Machine-learning estimates for real and hypothetical materials (not simulated directly).

With ML-r²SCAN+rVV10, we obtain for ZnMgTeSe (space group #160) a vibrational free energy (1000 K) of -427 meV/atom.

With ML-r²SCAN+rVV10, we obtain for Rb3ZrTi2In3Cu6Te12 (space group #11) a vibrational free energy (1000 K) of -518 meV/atom.

Calculations on O4S4 (space group #15) with ML-r²SCAN+rVV10 yield a vibrational free energy (1000 K) of -246 meV/atom.

Calculations on HgGeAsP (space group #24) with ML-DFT (r2SCAN) yield a vibrational free energy (1000 K) of -425 meV/atom.

With ML-DFT (r2SCAN), we obtain for Be8Ge8Sb8AsP7 (space group #2) a vibrational free energy (1000 K) of -300 meV/atom.

With ML-DFT (r2SCAN), we obtain for calcium zinc silver oxide (Ca9Zn8AgO20) (space group #2) a vibrational free energy (1000 K) of -257 meV/atom.

Calculations on SrNi(SO4)2 (space group C2/m) with ML-r²SCAN+U yield a vibrational free energy (1000 K) of -174 meV/atom.

With ML-r²SCAN+rVV10, we obtain for MgSb2Se4 (space group #166) a vibrational free energy (1000 K) of -473 meV/atom.

Calculations on Ra2Ta4Cu5TeO20 (space group P21212) with ML-DFT (r2SCAN) yield a vibrational free energy (1000 K) of -239 meV/atom.

Calculations on Cu2CdSiSe2S2 (space group #5) with ML-DFT (r2SCAN) yield a vibrational free energy (1000 K) of -388 meV/atom.

Calculations on Sr2CdBiTe2I4Br (space group Cc) with ML-DFT (r2SCAN) yield a vibrational free energy (1000 K) of -591 meV/atom.

With ML-r²SCAN+rVV10, we obtain for cesium niobium bromide (Cs3Nb2Br9) (space group #194) a vibrational free energy (1000 K) of -533 meV/atom.